{"formula": "trigonal BaCrTaO6", "sg": "P312, trigonal", "xc": "ML-r2SCAN+U shifted to the HSE06 gap", "ordinary-ray index of refraction at a wavelength of 589 nm": 2.4}
{"formula": "monoclinic CeBiBP2S9", "sg": "C2/c, monoclinic", "xc": "ML-r2SCAN+rVV10", "linear pressure coefficient of E_g [meV/GPa]": 8}
{"formula": "monoclinic Np8U4Ir14Pt7S12", "sg": "Cm, monoclinic", "xc": "ML-r²SCAN", "bulk modulus B [GPa]": 149}
{"formula": "rhombohedral YIn(LaO3)2", "sg": "R-3, rhombohedral", "case": "at 300 K", "xc": "ML-r2SCAN+U", "frequency below which phonons contribute 50% of κ_L [cm-1]": 60}